Machine-learning estimates, not calculations

crystal & theory & remark & result \\
\hline
I4/mmm TiAl3(101)/P63/mmc MoTe2(0001) & ML-estimated r2SCAN+rVV10 & this method failed a lab check: work of separation & interface separation energy 0.83 J m-2 \\
Pm-3m Po(100)/Fm-3m Co2MnSn(100) & ML-estimated r2SCAN+rVV10 & - & interface separation energy 2.25 J m-2 \\
Pm-3m FeNi3(111)/Pm-3m NbRh3(111) & ML-estimated r2SCAN+rVV10 & - & interface separation energy 4.56 J m-2 \\
P63/mmc AuSn(10-10) on Fm-3m Pd(110) & ML-estimated r2SCAN+rVV10 & - & interface separation energy 3.26 J m-2 \\
Pm-3m NbIr3(111) on R-3m B6O(0001) & ML-estimated r2SCAN+rVV10 & this method failed a lab check: work of separation & interface separation energy 4.61 J m-2 \\
Pm-3m SrMg(110)/Fm-3m GeTe(110) & ML-estimated r2SCAN+rVV10 & this method failed a lab check: work of separation & interface separation energy 1.34 J m-2 \\
Pm-3m LuMg(100)/I41/a CaZnF4(001) & ML-estimated r2SCAN+rVV10 & this method failed a lab check: work of separation & interface separation energy 2.58 J m-2 \\
Cmcm Hf3AlN(010)/Pm-3m TmTl(110) & ML-estimated r2SCAN+rVV10 & - & interface separation energy 2.92 J m-2 \\
I4/m Ti4O5(100) on I41md NbP(001) & ML-estimated r2SCAN+rVV10 & - & interface separation energy 3.47 J m-2 \\
P63/mmc Mg(0001)/P63/mmc MnTe(0001) & ML-estimated r2SCAN+rVV10 & this method failed a lab check: work of separation & interface separation energy 0.72 J m-2 \\
P42/nmc HfO2(100) on Fm-3m Rb2PbCl6(110) & ML-estimated r2SCAN+rVV10 & - & interface separation energy 0.42 J m-2 \\
Fm-3m Cu(110)/P42/mnm Bi2MgO6(101) & ML-estimated r2SCAN+rVV10 & this method failed a lab check: work of separation & interface separation energy 3.2 J m-2 \\
Pm-3m HfIr3(100)/Fd-3m LiGa(100) & ML-estimated r2SCAN+rVV10 & - & interface separation energy 4.03 J m-2 \\
Ti-terminated Mn5Si3-type Ti5Si3(10−11)–Ag(001) interface & ML-estimated r2SCAN+rVV10 & this method has passed no lab check, and failed one on pairs that react & work of interfacial separation per unit area 2.67 J m-2 \\
Pm-3m AuZn(110)/Im-3m Na(110) & ML-estimated r2SCAN+rVV10 & - & interface separation energy 1.37 J m-2 \\
P-6m2 WC(10-10)/Pm-3m NbRh3(110) & ML-estimated r2SCAN+rVV10 & - & interface separation energy 4.91 J m-2 \\
Fm-3m LaS(100)/P-3m1 SrZn2P2(0001) & ML-estimated r2SCAN+rVV10 & this method failed a lab check: work of separation & interface separation energy 0.96 J m-2 \\
P63/mmc Mo2GaC(0001)/P6/mmm YGa2(0001) & ML-estimated r2SCAN+rVV10 & - & interface separation energy 3.73 J m-2 \\
Pbca HfO2(001) on I4/mmm Ba2ZrS4(001) & ML-estimated r2SCAN+rVV10 & - & interface separation energy 0.87 J m-2 \\
I-43m Pd16S7(110)/Pm-3m HoTl(110) & ML-estimated r2SCAN+rVV10 & - & interface separation energy 3.25 J m-2 \\
Im-3m V(110)/Pm-3m AuZn(110) & ML-estimated r2SCAN+rVV10 & - & interface separation energy 3.68 J m-2 \\
Cmcm VB(010)/P63/mmc Ti(0001) & ML-estimated r2SCAN+rVV10 & - & interface separation energy 5.34 J m-2 \\
Pnma Ni2Si(100) on P4/mmm MnIr(110) & ML-estimated r2SCAN+rVV10 & - & interface separation energy 4.56 J m-2 \\
P4/mcc TaTe4(100)/P-3m1 La2O3(0001) & ML-estimated r2SCAN+rVV10 & this method failed a lab check: work of separation & interface separation energy 0.46 J m-2 \\
P4/mbm YB4(110) on Im-3m V(100) & ML-estimated r2SCAN+rVV10 & - & interface separation energy 4.5 J m-2 \\
Co2Si-type Ni2Si(101)–Rh(001) interface & ML-estimated r2SCAN+rVV10 & this method has passed no lab check, and failed one on pairs that react & work of interfacial separation per unit area 4.63 J m-2 \\
Pnnm NiSb2(010)/Pnma BaCu2S2(100) & ML-estimated r2SCAN+rVV10 & this method failed a lab check: work of separation & interface separation energy 1.39 J m-2 \\
P-6m2 MoP(10-11)/I4/m Ti5Te4(100) & ML-estimated r2SCAN+rVV10 & - & interface separation energy 1.34 J m-2 \\
Fm-3m Li2Se(111) on R-3m Bi2Se3(0001) & ML-estimated r2SCAN+rVV10 & - & interface separation energy 0.37 J m-2 \\
Pm-3m CoGa(110) on I41/amd TiO2(112) & ML-estimated r2SCAN+rVV10 & this method failed a lab check: work of separation & interface separation energy 0.65 J m-2 \\
Pm-3m LaPd3(111)/P-6m2 NbN(10-11) & ML-estimated r2SCAN+rVV10 & - & interface separation energy 2.84 J m-2 \\
Fd-3m ZnRh2O4(100) on Pnnm FeAs2(101) & ML-estimated r2SCAN+rVV10 & - & interface separation energy 2.41 J m-2 \\